Estimates for ideal, clean interfaces

{"formula": "Fm-3m Co2MnAl(100) on P-3m1 ZrTe2(0001)", "xc": "ML-predicted r2SCAN+rVV10", "work of separation per unit area [J/m²]": 1.4}
{"formula": "L12-ordered CuAu3 (100) on a cubic Mo3Si (100) substrate", "xc": "ML-predicted r2SCAN+rVV10", "work of separation per unit area [J/m²]": 3.6}
{"formula": "cubic TiC (100) on a tetragonal AgAlSe2 (101) substrate", "xc": "ML-predicted r2SCAN+rVV10", "remark": "this method failed a lab check: work of separation", "work of separation per unit area [J/m²]": 1}
{"formula": "I4/mcm Fe2B(101) on P-421m BaS3(100)", "xc": "ML-predicted r2SCAN+rVV10", "remark": "this method failed a lab check: work of separation", "work of separation per unit area [J/m²]": 1.9}
{"formula": "orthorhombic Sr3Sn2O7 (100) on a tetragonal BaMoO4 (001) substrate", "xc": "ML-predicted r2SCAN+rVV10", "work of separation per unit area [J/m²]": 0.9}
{"formula": "Pmmn Cu3Sn(100) on Fm-3m Th(111)", "xc": "ML-predicted r2SCAN+rVV10", "work of separation per unit area [J/m²]": 2.5}
{"formula": "Fd-3m HfMo2(100) on P63/m Nb3Te4(10-10)", "xc": "ML-predicted r2SCAN+rVV10", "work of separation per unit area [J/m²]": 2.6}
{"formula": "La (111) coating on C49-type TiSi2 (111)", "xc": "ML-predicted r2SCAN+rVV10", "remark": "this method has passed no lab check, and failed one on pairs that react", "interface separation energy [J/m²]": 2.9}
{"formula": "cubic Fe (110) on a cubic GaP (110) substrate", "xc": "ML-predicted r2SCAN+rVV10", "remark": "this method failed a lab check: work of separation", "work of separation per unit area [J/m²]": 2.5}
{"formula": "Pa-3 SrN2O6(110) on Pnma LaCrO3(100)", "xc": "ML-predicted r2SCAN+rVV10", "work of separation per unit area [J/m²]": 0.9}
{"formula": "trigonal MgO2H2 (0001) on a cubic LiBr (100) substrate", "xc": "ML-predicted r2SCAN+rVV10", "work of separation per unit area [J/m²]": 0.3}
{"formula": "wurtzite-kesterite Ag2ZnSiS4 (010) on an orthorhombic In4Se3 (010) substrate", "xc": "ML-predicted r2SCAN+rVV10", "work of separation per unit area [J/m²]": 0.3}
{"formula": "orthorhombic Ca3GeO (121) on a rhombohedral AlF3 (10-14) substrate", "xc": "ML-predicted r2SCAN+rVV10", "work of separation per unit area [J/m²]": 1.1}
{"formula": "rhombohedral Ni3S2 (10-11) on a face-centered cubic Pt (100) substrate", "xc": "ML-predicted r2SCAN+rVV10", "work of separation per unit area [J/m²]": 2.8}
{"formula": "cubic AlP (110) on a cubic KMgF3 (100) substrate", "xc": "ML-predicted r2SCAN+rVV10", "work of separation per unit area [J/m²]": 0.6}
{"formula": "hexagonal AuSn (0001) on a tetragonal TaRu (101) substrate", "xc": "ML-predicted r2SCAN+rVV10", "work of separation per unit area [J/m²]": 2.7}